Machine-learning estimates, not calculations

estimated r²SCAN+rVV10 predicts that P63/mmc Ti(0001) on Cmcm V2B3(010) has a work of separation of 5.25 J/m².
estimated r²SCAN+rVV10 predicts that Fm-3m LaH2(111) on I41/a SrMoO4(101) (remark: this method failed a lab check: work of separation) has a work of separation of 0.76 J/m².
estimated r²SCAN+rVV10 predicts that an orthorhombic Cu2GeTe3(010)/cubic Laves phase YNi2(111) junction has a work of separation of 2.46 J/m².
estimated r²SCAN+rVV10 predicts that a trigonal Sb2Te(0001)/SiC(110) (F-43m) junction (remark: this method failed a lab check: work of separation) has a work of separation of 1.31 J/m².